Estimates, from a fitted model

Columns: ML-estimated static dielectric constant; ML-estimated bandgap [eV]; ML-estimated high-frequency dielectric constant
Dy2FeO4 (I4/mmm) is 17.0 1.9 4.33
BaCa(MoO4)2 is 9.8 4.4 3.62
Gd4Mg3Ti4Te3O23 is 20.7 3.6 4.41
CdSb2 is 24.9 0.58 16.7
Na4BSbO6 is 9.2 3.9 2.62
YIrTaO6 is 18.8 0.8 6.2
Ag2Zn3P4O14 is 7.8 4.4 2.75
Ga2Sr3SO9 is 11.2 5.0 3.04
Na0.8Ag1.2MoO4 is 8.7 3.3 3.91
LaSmO3 is 28.1 5.2 4.31
NaCrAgO4 is 8.4 1.9 4.37
B0.04Al0.96N is 9.4 6.0 4.20
K3Ti2Te6Br3O25 is 16.2 3.1 3.71
Gd2MgTiO6 is 25.8 4.1 4.52
Ba5AsTa3O15 is 21.5 4.1 4.02
Gd2NiS4 is 20.6 1.4 8.5
Na2CdO2 is 10.0 2.9 3.42
Ba3Ti2O7 is 32.2 3.6 4.36
Ba2As0.6P0.4InLa0.036O6.05 is 15.3 4.0 3.61
K0.1Ag0.9Br is 10.1 2.3 4.29
PbTi0.93Zr0.07O3 is 119 3.7 5.8
CaSc2CoO5 is 18.4 2.6 4.19
Ba0.9Sr0.1LiBO3 is 10.5 6.0 3.00
AgTa0.83Nb0.17O3 is 328 3.0 5.7
Sr5TeS4 is 9.8 3.9 4.54
Ho3Zr2Ta3O16 is 21.9 4.6 4.47
manganese dihydride (MnH2) is 14.3 3.0 6.1
Tb4PrCu4B3O16 is 14.1 2.1 4.69
K2Na14Ti3O14 is 9.6 4.0 2.77
NaCaInO4 is 11.1 3.5 3.28
BaV1.84Ti0.16O6 is 11.9 2.6 3.74
O3ScYb is 23.1 4.3 4.04